# Approximate values from a learned model for possibly hypothetical materials

Compound & Space group & System & Method & Defect formation energy [eV] \\
\hline
Ni$_{2}$Ta$_{15}$O$_{32}$ (nickel tantalum oxide) & R$\bar{3}$ & neutral $\mathrm{V_{O}}$, at the O-rich extreme & ML-r²SCAN & 5.47 \\
calcium scandium oxide & Pnma & neutral $\mathrm{V_{O}}$, at the O-rich extreme & ML-r²SCAN+U & 7.14 \\
Pb$_{3}$GeTe$_{4}$ & P4/mmm & neutral $\mathrm{V_{Pb}}$, at the Pb-rich extreme & ML-r²SCAN+rVV10 & 1.06 \\
NbGa$_{3}$Ba$_{3}$Ge$_{2}$O$_{14}$ & P321 & neutral $\mathrm{V_{Ge}}$, at the Ge-rich extreme & ML-r²SCAN & 9.12 \\
La$_{3}$SbSe$_{6}$ & Cmc2$_{1}$ & neutral $\mathrm{V_{Se}}$, at the Se-rich extreme & ML-r²SCAN+rVV10 & 1.99 \\
intermetallic Sr$_{2}$Nb$_{5}$Pd$_{9}$ & P4/mmm & neutral $\mathrm{V_{Nb}}$, at the Nb-rich extreme & ML-r²SCAN & 1.62 \\
MgIn$_{3}$S$_{4}$ (magnesium indium sulfide) & P$\bar{1}$ & neutral $\mathrm{V_{S}}$, at the S-rich extreme & ML-r²SCAN & 2.27 \\
La$_{13}$Mo$_{3}$N$_{16}$ (lanthanum molybdenum nitride) & R3m & neutral $\mathrm{V_{N}}$, at the N-rich extreme & ML-r²SCAN & 1.95 \\